Surrogate-model predictions

ML-predicted HSE06 run on monoclinic HfO2 in P21/c, nearest-neighbor pair of an O vacancy and a B_Hf substitution (remark: shallow levels aren't counted) finished: +2/+1 level, VBM-referenced = 0.63 eV
estimated r2SCAN run on BN in F-43m, chromium migration by the interstitial mechanism, zinc-blende, charge +1 finished: migration barrier = 1.82 eV